# Machine-learning estimates for materials that may not exist

- PdCu/gallium phosphide (110) interface: ML-r2SCAN with HSE06 band edges (remark: this method failed a lab check) barrier height ΦBn 1.29 eV
- PtCoO2/3C-SiC(100) interface: ML-r2SCAN with HSE06 band edges (remark: this method failed a lab check) barrier height ΦBn 0.35 eV
- TiZn2 on GaN(10-10): ML-r2SCAN with HSE06 band edges (remark: this method failed a lab check) barrier height ΦBn 0.61 eV
- PdCu3/diamond(111) interface: ML-r2SCAN with HSE06 band edges (remark: this method failed a lab check) barrier height ΦBn 4.23 eV